Surrogate-model predictions

a W(110) [Pm-3n]/ZnGa2S4(100) [I-4] junction was studied in estimated r2SCAN+rVV10 (remark: this method failed a lab check: work of separation), where its ideal work of separation (W_sep) equals 2.2 J m⁻².